formula, space group, system, method, remark, result
crystalline HfRu in contact with a-ZrO2, -, -, ML-r2SCAN meta-GGA, a learned potential made the glass, work of separation W_sep without relaxation 4.07 J m-2
V3Ca2B5, P2/m, -, ML-r2SCAN meta-GGA, -, estimated Eg 0.00 eV
Ba2K3Sb3Br2O10, Amm2, (013) facet, ML-r2SCAN meta-GGA, -, valence band maximum below the vacuum level 5.02 eV
Hf2MnCaSe6, Cmc2_1, Se-on-Hf antisite defect, ML-r²SCAN with HSE06 band edges, further charges may be stable, (0/1-) acceptor level above the valence band 0.98 eV
AlK7As8, P2_12_12_1, -, ML-r²SCAN+rVV10, -, estimated Eg 1.34 eV
Fm-3m LaS (100)/Pnnm FeSe2 (001) stack, -, -, ML-r²SCAN+rVV10, this method failed a lab check, ideal work of separation 1.85 J m-2
RhCoGa14Gd16O48, P-1, -, ML-HSE06 hybrid DFT, -, estimated Eg 3.45 eV
Cu15VMo8O32, P1, -, ML-r2SCAN meta-GGA, -, mh* 13.4 m₀
lanthanum oxyselenide, P6_3/mmc, T = 300 K, ML-r2SCAN meta-GGA, -, isotopically pure lattice thermal conductivity 9.5 W/(m·K)
ML TiS3 in contact with NbSe2, -, -, ML-r²SCAN+rVV10 with HSE06 band edges, this method failed a lab check, φBn 0.85 eV
PdNF, P-1, (100) facet, ML-r²SCAN+rVV10, -, E_surf 0.30 J m-2
amorphous Zr51Ni35Ti14 oxide, -, -, ML-r²SCAN+rVV10, a learned potential made the glass, material density 5.37 g cm⁻³
amorphous Al49Si38Y13 oxide, -, -, ML-HSE06 hybrid DFT, a learned potential made the glass, estimated band gap including tail states 5.62 eV
Al5Mn6Zr, Cmmm, -, ML-r2SCAN meta-GGA, -, G 61 GPa
F-43m InAs (100) deposited on I4/mcm KN3 (001), -, -, ML-r²SCAN+rVV10 with HSE06 band edges, -, hole barrier from InAs into KN3 1.94 eV
"Te-Se-As glass (15 at.% Se and 14 at.% As, balance Te)", -, -, ML-r²SCAN with HSE06's shift, a learned potential made the glass; this method failed a lab check, estimated Tauc gap 0.61 eV
La2YTi2Zn2Pt9, Pm, -, ML-r2SCAN meta-GGA, -, estimated Eg 0.00 eV
Ca2AlTiO5, Cc, "(101) surface, from the bulk band edges", ML-r²SCAN+U, -, valence band maximum below the vacuum level 3.26 eV
PdSrP, P-6m2, -, ML-r2SCAN meta-GGA, -, G 36.0 GPa
CeRuSi, P4/nmm, (001) surface, ML-r2SCAN meta-GGA, -, vacuum work function 2.18 eV
HoAl4InSc4La6O24, I-4c2, -, ML-HSE06 hybrid DFT, 4f levels left out, estimated Eg 5.41 eV
yttrium silicon magnesium oxide glass (Y0.52Si0.42Mg0.06O1.68), -, -, ML-r2SCAN meta-GGA, a learned potential made the glass, estimated band gap including tail states 4.55 eV
Re(0001) on Li2SiO3(100) (lithium metasilicate structure), -, -, ML-r²SCAN+rVV10 with HSE06 band edges, -, φBn 3.11 eV
Ir (001) on a NiSi (011) substrate, -, -, ML-r²SCAN+rVV10, this method failed a lab check, ideal work of separation 4.73 J m-2
Rb4H2BrF, P2/c, -, ML-HSE06 hybrid DFT, -, estimated Eg 4.51 eV
TiAgGePd7Au4, I4/mmm, -, ML-r2SCAN meta-GGA, -, formation enthalpy -0.32 eV per atom
ZnAlMg2Li5P6, Ima2, -, ML-r2SCAN meta-GGA, -, K0 56 GPa
amorphous Mo70Zn15P15 oxide, -, -, ML-r2SCAN meta-GGA, a learned potential made the glass, static dielectric constant 10.9
Na3SiS3, P2_1/c, (001) facet, ML-r2SCAN meta-GGA, -, valence band maximum below the vacuum level 4.44 eV
tellurium niobium titanium oxide glass (Te0.69Nb0.22Ti0.09O2.11), -, -, ML-r²SCAN with HSE06's shift, a learned potential made the glass; this method failed a lab check, estimated Tauc gap 3.57 eV
Tm4LiIn2, Cmcm, (012) surface, ML-r²SCAN+rVV10, -, vacuum work function 3.53 eV
P-1 In4Sn3O12 (01-1) deposited on P6_3/mmc BN (0001), -, -, ML-r²SCAN+rVV10 with HSE06 band edges, -, hole barrier from In4Sn3O12 into BN -1.48 eV